{"compound": "AsO4P", "space_group": "P-1", "system": "native oxygen interstitial (O_i), in the growth that favours it most", "method": "ML-r2SCAN+rVV10 with HSE06 band edges", "remark": "further charges may be stable", "defect formation energy E^f for a mid-gap Fermi level [eV]": 1.64}
{"compound": "ZnBe2S3", "space_group": "Fdd2", "system": "Ga on Be's site, in the growth that favours it most", "method": "ML-r2SCAN+rVV10 with HSE06 band edges", "remark": "further charges may be stable", "defect formation energy E^f for a mid-gap Fermi level [eV]": 0.23}
{"compound": "Ra2InTaO6", "space_group": "Fm-3m", "system": "La on Ra's site", "method": "an ML model of the study of a defect (r2SCAN, against HSE06's band edges)", "remark": "further charges may be stable", "defect formation energy at mid-gap under the most favorable growth conditions [eV]": -0.24}
{"compound": "BaO", "space_group": "Fm-3m", "system": "hydrogen interstitial (H_i), in the growth that favours it most", "method": "ML-r2SCAN with HSE06 band edges", "remark": "further charges may be stable", "defect formation energy E^f for a mid-gap Fermi level [eV]": 0.43}
{"compound": "YSc3Se6", "space_group": "P21/m", "system": "Bi on Se's site, in the growth that favours it most", "method": "ML-r2SCAN with HSE06 band edges", "remark": "further charges may be stable", "defect formation energy E^f for a mid-gap Fermi level [eV]": 1.27}
{"compound": "As3Mg2PSn2", "space_group": "C2", "system": "calcium substituting for magnesium (Ca_Mg), in the growth that favours it most", "method": "ML-r2SCAN+rVV10 with HSE06 band edges", "remark": "further charges may be stable", "defect formation energy E^f for a mid-gap Fermi level [eV]": 1.29}
{"compound": "Bi2Ca6PSb", "space_group": "P21/c", "system": "missing calcium atom (v_Ca), in the growth that favours it most", "method": "ML-r2SCAN+rVV10 with HSE06 band edges", "remark": "further charges may be stable", "defect formation energy E^f for a mid-gap Fermi level [eV]": 1.95}
{"compound": "AgMg2AlTe4", "space_group": "I-42m", "system": "F on Te's site", "method": "an ML model of the study of a defect (r2SCAN+rVV10, against HSE06's band edges, with one trapped carrier's self-interaction removed)", "remark": "further charges may be stable", "defect formation energy at mid-gap under the most favorable growth conditions [eV]": 2.34}
{"compound": "Ba2O8Zr3", "space_group": "C2/m", "system": "lanthanum substituting for barium (La_Ba), in the growth that favours it most", "method": "ML-r2SCAN with HSE06 band edges", "remark": "further charges may be stable", "defect formation energy E^f for a mid-gap Fermi level [eV]": -1.76}
{"compound": "ordered Ga0.5Al1.5O3", "space_group": "P-1", "system": "arsenic substituting for gallium (As_Ga), in the growth that favours it most", "method": "ML-r2SCAN with HSE06 band edges", "remark": "further charges may be stable", "defect formation energy E^f for a mid-gap Fermi level [eV]": 1.58}
{"compound": "Ba3BrInTe4", "space_group": "I4/mcm", "system": "magnesium substituting for indium (Mg_In), in the growth that favours it most", "method": "ML-r2SCAN+rVV10 with HSE06 band edges", "remark": "further charges may be stable", "defect formation energy E^f for a mid-gap Fermi level [eV]": -0.02}
{"compound": "Al2GaLiO5", "space_group": "Ima2", "system": "nitrogen substituting for oxygen (N_O), in the growth that favours it most", "method": "ML-r2SCAN with HSE06 band edges", "remark": "further charges may be stable", "defect formation energy E^f for a mid-gap Fermi level [eV]": 1.97}
{"compound": "Ir2S3", "space_group": "Pbcn", "system": "P on S's site, in the growth that favours it most", "method": "ML-r2SCAN with HSE06 band edges", "remark": "further charges may be stable", "defect formation energy E^f for a mid-gap Fermi level [eV]": 0.82}
{"compound": "Cd5Mg4S4Se5", "space_group": "P1", "system": "missing sulfur atom (v_S), in the growth that favours it most", "method": "ML-r2SCAN with HSE06 band edges", "remark": "further charges may be stable", "defect formation energy E^f for a mid-gap Fermi level [eV]": 1.61}
{"compound": "F4MgSr", "space_group": "Cmc21", "system": "native fluorine interstitial (F_i), in the growth that favours it most", "method": "ML-r2SCAN with HSE06 band edges", "remark": "further charges may be stable", "defect formation energy E^f for a mid-gap Fermi level [eV]": -0.55}
{"compound": "GeO4Zr", "space_group": "I41/a", "system": "carbon substituting for oxygen (C_O), in the growth that favours it most", "method": "ML-r2SCAN with HSE06 band edges", "remark": "further charges may be stable", "defect formation energy E^f for a mid-gap Fermi level [eV]": 4.71}